Q: What does ML-r2SCAN+U give for monoclinic Li₃UO₄ (lithium uranium oxide) [P2/c]?
A: The estimated smallest direct gap is 2.38 eV.

Task: estimate the ML-r²SCAN result for Sc5ZrAs6 [C2/m].
Answer: resistivity–mean free path product along the worst axis 31.0 ×10⁻¹⁶ Ω m²

Task: estimate the ML-GW (G0W0@r2SCAN) result for tetragonal Ge₅(CO₄)Se [P4/nmm].
Answer: estimated smallest same-k valence-to-conduction gap with SOC 2.73 eV

Q: What does ML-r²SCAN give for hexagonal intermetallic Sc₃Ir₂Zn [P6₂22]?
A: The L* is 74.6.